Machine-learning estimates for possibly hypothetical materials

| Formula | Space group | Functional | Result |
|---|---|---|---|
| CaCu4TiO(PO4)4 | P4212 | ML-r2SCAN | vibrational free energy at 298 K 63 meV/atom |
| Nb3Sn3PS6 | Pbcm | ML-r2SCAN+rVV10 | figure of merit ρ0λ 55.9 ×10⁻¹⁶ Ω m² |